{"formula": "Be4Ga3AlB4S16", "sg": "P-4", "xc": "ML-r2SCAN", "shear modulus [GPa]": 54}
{"formula": "NaAlO2", "sg": "No. 61", "case": "vacancy on the aluminum sublattice, in the growth environment that most promotes this defect", "xc": "ML-r2SCAN with HSE06 band edges", "remark": "further charges may be stable", "energy of defect formation with the Fermi level at the gap centre [eV]": 4.4}
{"formula": "K4CaNbPSe8", "sg": "No. 11", "xc": "ML-r2SCAN+rVV10", "hole mass [m_0]": 2.6}
{"formula": "Nd4Mg2O7", "sg": "C2/m", "xc": "ML-r2SCAN", "shear modulus [GPa]": 74}